Estimated by a model fitted to DFT

| compound | symmetry | case | theory | result |
|---|---|---|---|---|
| HfZrO4 | Pc | first-neighbour pair formed by the Cd_Zr substitutional defect and B at a site normally held by Hf, an ordered alloy | ML-HSE06 | binding energy of the complex formed via B_Hf(0) + Cd_Zr(-1) → B_Hf–Cd_Zr(-1) 1.17 eV |
| rutile GeO2 | P42/mnm | Be atom occupying a Ge site next to Lu on the Ge site | estimated HSE06 | binding energy (positive if they attract) (Be_Ge(-1) + Lu_Ge(-1) → Be_Ge–Lu_Ge(-2)) 0.33 eV |
| 4H-SiC | - | scandium in place of one silicon atom paired with tellurium replacing a carbon atom | ML-estimated HSE06 | complex binding energy, Sc_Si(-1) + Te_C(+2) → Sc_Si–Te_C(+1) 1.41 eV |
| InGaZnO4 | P2/m | V_Zn-Be_i pair, an ordered alloy | surrogate HSE06 | binding energy (Fermi level at the valence band's top) 0.5 eV |
| wurtzite GaN | P63mc | 1NN complex of the Co interstitial with the Ga_i defect | ML-predicted HSE06 | energy released by the reaction Co_i(+1) + Ga_i(+3) → Co_i–Ga_i(+4) -1.08 eV |
| zinc-blende GaAs | - | nearest-neighbor pair of a Sc atom occupying a Ga site and Be on the Ga site | ML-predicted HSE06 | energy gain upon Be_Ga(-1) + Sc_Ga(0) → Be_Ga–Sc_Ga(-1) 0.03 eV |
| hexagonal La2O3 | - | nearest-neighbor pair of a Li interstitial and Ba replacing a La atom | ML-HSE06 | neutral complex dissociation energy 4.66 eV |
| monoclinic ZrO2 | - | Ga occupying one Zr site and a single Be interstitial side by side | ML-HSE06 | binding energy of the pair in charge state +1 1.18 eV |
| c-Si | - | Li_i interstitial beside a B_Si substitution | ML-estimated HSE06 | fixed-charge binding energy for B_Si(-1) + Li_i(+1) → B_Si–Li_i(0) 0.34 eV |
| wurtzite AlN | - | nearest-neighbour pair of a single Al interstitial and La substituting for Al | surrogate HSE06 | binding energy (positive if they attract) (between neutral defects) 0.75 eV |
| diamond | - | 1NN complex of a single Ge atom replacing C with Cl at a site normally held by C | ML-estimated HSE06 | binding energy (attraction positive) for Cl_C(+1) + Ge_C(0) → Cl_C–Ge_C(+1) 0.37 eV |
| sphalerite ZnTe | - | 1NN complex of the N interstitial with an interstitial Li atom | ML-predicted HSE06 | reaction energy gain for Li_i(+1) + N_i(0) → Li_i–N_i(+1) 0.32 eV |